According to ML-r2SCAN+rVV10 with HSE06 band edges, Fm-3m Ag(110) on Pnma LaRhO3(100), fit 2 (remark: this method failed a lab check) has an electron barrier of 1.00 eV. At the ML-r2SCAN+rVV10 level, AuSn₄(001) grown on SnO₂(110) (remark: this method failed a lab check) shows a work of separation of 1.20 J/m². At the ML-DFT-r2SCAN level, a dilute Y solute in bcc Nb shows a heat of solution from its element of 1.49 eV. According to ML-r2SCAN+rVV10 with HSE06 band edges, a Mo(111) contact on Gd₂O₃(110) (remark: this method failed a lab check; 4f levels left out) has an electron barrier of 1.35 eV. According to ML-r2SCAN+rVV10, a (130)-oriented surface of SnIn₂Mg₃Ge₈ (space group Cmm2) has a work function of 4.27 eV. At the ML-DFT-r2SCAN level, Ga₃PdRh₄ (space group P4/mmm) shows a plasma frequency of 3.90 eV. At the ML model of a dielectric-dependent hybrid + spin-orbit coupling level, the Ca₀.₅Pb₀.₅Zr₀.₇₅Ti₀.₂₅O₃/BiYO₃ interface, strained to KTaO₃ (001) (remark: this method failed a lab check) shows an electron barrier from the first layer into the second of 0.29 eV. At the ML-r2SCAN with HSE06 band edges level, a missing lithium atom (v_Li) in NiLiSbS₃ (space group P2₁2₁2₁) (remark: further charges may be stable) shows a transition level above valence band (0/-1) of 0.31 eV. According to ML-DFT-r2SCAN, VPd14Zn (space group P4/mmm) has a formation energy of -0.17 eV/atom. At the ML-DFT-HSE06 level, aluminum-site vanadium in AlIn₂N₃ (space group Cmc2₁) (remark: further charges may be stable) shows a transition level above valence band (0/-1) of 2.59 eV. At the ML-DFT-HSE06 level, SnGa₂S₄ (space group C2/m) shows a predicted band gap of 1.11 eV. At the ML-r2SCAN+rVV10 level, Ta₂N(101̄0) grown on Al₄CO₄(110) (remark: this method failed a lab check) shows a work of separation of 2.14 J/m². According to ML-r2SCAN+rVV10, PbCs₂GeCl₆ (space group Fm3̄m) has an electron effective mass of 0.29 m_e. At the ML model of a dielectric-dependent hybrid + spin-orbit coupling level, SrHf0.75Ti0.25O3/Ba0.5Pb0.5Zr0.5Sn0.5O3 on BaZrO3(001) (remark: this method failed a lab check) shows a hole barrier from the first layer into the second of -0.28 eV. According to ML-r2SCAN and HSE06, Sc2GaO4 (space group P21/c) has a static dielectric constant of 19.2. At the ML-r2SCANh level, Ga₄In₆Zn₁₀O₂₅ (space group P1̄) shows a static dielectric constant of 10.6.